Rough figures, taken from calculations and perturbed at random

At the approximate HSE06 level, Sb on Si's site next to interstitial C in silicon shows a Fermi-level-dependent binding energy at the valence band's top of -0.08 eV. At the approximate HSE06 level, the first-neighbour pair formed by substitutional Si on the Sc site and the N_O substitutional defect in bixbyite Sc2O3 (remark: N_O–Si_Sc(+6) may not be converged; the host may rearrange around N_O–Si_Sc(+6)) shows a fixed-charge binding energy (q = +6) of 1.23 eV. According to approximate HSE06, the nearest-neighbour configuration of Si substituting for Ga and the As vacancy in zinc-blende GaAs (remark: Si_Ga–v_As can rearrange into a lower defect; v_As can rearrange into a lower defect) has a binding energy of the pair in charge state 0 of 0.22 eV. At the approximate HSE06 level, the As_Ge-H_i complex in argutite (GeO2) shows a binding energy (positive if they attract) (As_Ge(-1) + H_i(+1) → As_Ge–H_i(0)) of 0.97 eV. At the approximate HSE06 level, interstitial F next to interstitial H in zinc-blende SiGe (F-43m) (an ordered alloy) (remark: F_i can rearrange into a lower defect) shows a neutral binding energy of 1.95 eV. At the approximate HSE06 level, N substituting for O with W occupying one In site as its nearest neighbour in bixbyite In2O3 shows a binding energy associated with N_O(+1) + W_In(+3) → N_O–W_In(+4) of -0.32 eV. At the approximate HSE06 level, the C_N-H_i pair in β-Si3N4 shows a binding energy (positive if they attract) (C_N(+1) + H_i(+1) → C_N–H_i(+2)) of -0.7 eV. At the approximate HSE06 level, the first-neighbour pair formed by N at an interstitial site and an interstitial N atom in monoclinic HfO2 (remark: N_i–N_i(+6) may not be converged; N_i can rearrange into a lower defect) shows a pair binding energy at total charge +6 of -1.46 eV. At the approximate HSE06 level, Fe on the Ga site paired with Li in place of one Ga atom in β-Ga2O3 shows a binding energy (positive if they attract) (Fe_Ga(0) + Li_Ga(-1) → Fe_Ga–Li_Ga(-1)) of 0.09 eV. At the approximate HSE06 level, one Ge atom in place of a host Al atom paired with the Mg-on-Al substitution at nearest-neighbour distance in wurtzite AlN shows a fixed-charge binding energy for Ge_Al(-1) + Mg_Al(-1) → Ge_Al–Mg_Al(-2) of -0.17 eV. At the approximate HSE06 level, a nearest-neighbor pair of O on the N site and substitutional C on the Ga sublattice in wurtzite GaN shows a binding energy (positive if they attract) (between neutral defects) of 1.27 eV. According to approximate HSE06, Ga occupying one Zn site next to the V_O defect in InGaZnO4 (P2/m) (an ordered alloy) has a binding energy (attraction positive) for Ga_Zn(+1) + v_O(+2) → Ga_Zn–v_O(+3) of -1.11 eV.